intermetallic Tb2Ir3Al9, ML-estimated Debye temperature Θ_D: 334 K (RT)
In what follows, the ML-estimated Debye temperature θ_D of BaAg4Sb2 (barium silver antimonide) is taken as 144 K.
Short answer: ML-estimated bulk modulus K of Be0.2Ba0.8Se (beryllium barium selenide) is 46 GPa.
For AsOsSe: ML-estimated modulus of compression ≈ 170 GPa
Datasheet — Cd4GeSe6Co0.0013Ni0.0037 [#9]
ML-estimated band-gap energy ........ 1.71 eV
The ML-estimated band gap of HfH2O3, for what it's worth, is 6.20 electron volts.
As for Eu2Al2Cr2S9 (europium aluminum chromium sulfide), its ML-estimated static relative permittivity is 11.9.
The ML-estimated modulus of elasticity of SiTiCl, for what it's worth, is 80 GPa.